Learned estimates of DFT results for real and hypothetical materials (not simulated directly)

ML-r2SCAN and HSE06 gives Ba2Fe2OSe2F2 (P212121) an ionic contribution to the dielectric constant of 8.3.

ML-r2SCAN and HSE06 gives AgNd2OsO6 (P21/c) an ionic contribution to the dielectric constant of 13.2.

ML-DFT (r2SCAN) gives Na2PdP2O7 (Imma) an ionic contribution to the dielectric constant of 2.68.

ML-DFT (r2SCAN) gives Sc2WO6 (P212121) an ionic contribution to the dielectric constant of 21.3.